Machine-learning estimates for known or invented materials (not first-principles results).

ML-HSE06 run on RbTl2InBr4 (P2/m) finished: estimated VBM–CBM gap = 2.39 eV
ML-G0W0 with spin-orbit coupling run on trigonal In1 Mg2 Sb1 Te2 (No. 156) finished: estimated VBM–CBM gap = 1.45 eV
ML-HSE06 run on rhombohedral ordered SbSnTe2.5S0.5 (No. 160) finished: estimated VBM–CBM gap = 0.16 eV
ML-HSE06 run on monoclinic O9 Ti2 V2 (No. 12) finished: estimated VBM–CBM gap = 3.26 eV
ML-HSE06 run on rhombohedral Li1 P1 Sn1 (No. 160) finished: estimated VBM–CBM gap = 0.91 eV
ML-HSE06 run on tetragonal Fe1 Sb2 Y2 Zr1 (No. 115) finished: estimated VBM–CBM gap = 0.00 eV
ML-HSE06 run on triclinic B10 Br2 H8 I2 Pd1 Sb2 (No. 2) finished: estimated VBM–CBM gap = 2.37 eV
ML-DD-r2SCANH with spin-orbit coupling run on tetragonal I4 Li1 Na2 Tl1 (No. 123) finished: estimated VBM–CBM gap = 3.60 eV